compound, space group, system, method, remark, result
Ca6Sb2AsP, Cm, -, ML-r2SCAN+rVV10, -, "directionally averaged lattice thermal conductivity κ_l at 300 K for a monoisotopic composition (Peierls–Boltzmann equation, r2SCAN) 1.03 W/m·K"
Te, Im-3m, dilute Si solute, ML-r2SCAN, -, ΔH_sol (elemental solute reference) 0.34 eV
a-SiMgTiOx (Si:Mg:Ti = 52:36:12), -, -, ML-HSE06, a learned potential made the glass, predicted energy gap including band tails 4.52 eV
β-Al0.25In0.25Ga1.5O3/β-AlIn0.25Ga0.75O3 on β-Al1.25In0.5Ga0.25O3(010), -, -, an ML model of a dielectric-dependent hybrid with spin–orbit coupling, this method failed a lab check, valence band offset (β-Al0.25In0.25Ga1.5O3 relative to β-AlIn0.25Ga0.75O3) 0.10 eV
NiAl(110) on GaPO4(01−12) (berlinite structure), -, -, ML-r2SCAN+rVV10, this method failed a lab check, interfacial cleavage energy 0.89 J/m^2
In5B2Al5TeS17, #1, -, ML-HSE06, -, predicted bandgap energy 2.87 eV
Ni3Mn2Si(10-11) slab, #194, -, ML-r2SCAN, -, work function Φ 4.15 eV
"a-Si–C–O–H (26 at.% Si, 26 at.% C, 11 at.% O and 37 at.% H, density 2.116 g/cm³)", -, -, ML-r2SCAN, a learned potential made the glass, static dielectric constant ε_0 5.52
PtBaGeO6, #163, -, ML-r2SCAN, without LO-TO splitting, highest Γ-point phonon frequency 689 cm^-1
NaAmP2S6, P-1, "(011) surface, from the bulk band edges", ML-HSE06, -, ionization potential 6.30 eV
BaMnO4Al, #62, -, ML-HSE06, -, ε_∞ 3.70
Cr8Mn3NiS16, #160, "neutral Mn vacancy (V(Mn)), Mn-rich limit", ML-r2SCAN, -, defect formation energy 3.13 eV
Cu4PdSc5, #123, -, ML-r2SCAN, -, intrinsic resistivity at 300 K 20.0 μΩ·cm
MoHgAg2S4, #121, -, ML-r2SCAN, -, predicted bandgap energy 0.18 eV
CuZn (110)/lithium oxide (110) interface, -, -, ML-r2SCAN+rVV10 with HSE06 band edges, -, Schottky barrier to the conduction band 3.58 eV
In0.1875Al0.125Ga0.6875As/AlxGa1−xAs (x = 0.1875) interface (substrate: GaAs(110)), -, -, ML-HSE06 with spin–orbit coupling, this method failed a lab check, valence band offset (In0.1875Al0.125Ga0.6875As relative to Al0.1875Ga0.8125As) 0.14 eV
amorphous SiO2/HfO2 gate stack with 50% Tm–50% As oxide dipole layer, -, -, ML-r2SCAN, a learned potential made the glass; this method failed a lab check; the HfO2 is largely crystalline, Vth change -0.241 V
V4NaKO8, #1, -, ML-HSE06, -, predicted bandgap energy 1.78 eV
MnMgSi2O6, #15, -, ML-r2SCAN+rVV10, -, hole effective mass m_h* 14.1 m_e
SiAs2, Pa-3, (111) surface, ML-r2SCAN, -, surface energy σ 0.47 J/m^2
Fe2AgP3Pt6, #139, "Ag_Fe–Fe_Ag double antisite, charge: 0", ML-r2SCAN, -, formation energy of a close antisite pair 0.14 eV
In2CuPS2, #119, "N substitutional on S (N(S)), in the growth limit that most favours this defect", ML-r2SCAN with HSE06 band edges, further charges may be stable, formation energy with the Fermi level at midgap 2.84 eV
Th6SbC5, #160, -, ML-r2SCAN, -, ω_p 2.68 eV
GaMg2Ba, #38, -, ML-r2SCAN, -, predicted bandgap energy 0.00 eV